monolayer PtS2 on VTe2 by ML-r2SCAN+rVV10 with HSE06 band edges (remark: this method failed a lab check) → electron barrier 0.74 eV
1L bismuth oxybromide contacted by copper(111) by ML-r2SCAN+rVV10 with HSE06 band edges (remark: this method failed a lab check) → electron barrier -0.41 eV
1L tin disulfide contacted by zinc(0001) by ML-r2SCAN+rVV10 with HSE06 band edges (remark: this method failed a lab check) → electron barrier 0.16 eV
monolayer ZrSe3 on Mo(111) by ML-r2SCAN+rVV10 with HSE06 band edges (remark: this method failed a lab check) → electron barrier 0.18 eV
1L palladium diselenide contacted by palladium(111) by ML-r2SCAN+rVV10 with HSE06 band edges (remark: this method failed a lab check) → electron barrier 1.03 eV
monolayer SnSe2 on NbSe2 by ML-r2SCAN+rVV10 with HSE06 band edges (remark: this method failed a lab check) → electron barrier 0.61 eV
1L tin diselenide contacted by ruthenium(0001) by ML-r2SCAN+rVV10 with HSE06 band edges (remark: this method failed a lab check) → electron barrier 0.31 eV
1L bismuth selenide contacted by osmium(0001) by ML-r2SCAN+rVV10 with HSE06 band edges (remark: this method failed a lab check) → electron barrier -0.65 eV